# Values estimated by a neural network for known or invented materials

ML-HSE06+SOC run on antimony(III) telluride [C2/m] finished: DOS effective mass md* of the conduction band = 0.31 mₑ
ML-r²SCAN run on RaSc₂O₆ [C222₁] finished: energy of cohesion = 5.67 eV/atom